HfBi2CaS6 (C2/m, No. 12) by ML-DFT-r2SCAN => E_f -1.22 eV per atom
Si2O (P2/c, No. 13) by ML-DFT-r2SCAN => E_f -1.26 eV per atom
LaNi2Rh (R-3m) by ML-DFT-r2SCAN => E_f -0.36 eV per atom
C12H14O4S3 (P-1) by ML-r2SCAN+rVV10 => E_f -0.22 eV per atom
Mg5Sc7 (Cm, No. 8) by ML-DFT-r2SCAN => E_f 0.01 eV per atom
Co6Y9CaBa2 (Pmc21, No. 26) by ML-DFT-r2SCAN => E_f 0.03 eV per atom
Ti2GePdRu2Pb (P1, No. 1) by ML-DFT-r2SCAN => E_f -0.48 eV per atom
Sn7Ni5 (I4mm, No. 107) by ML-DFT-r2SCAN => E_f -0.10 eV per atom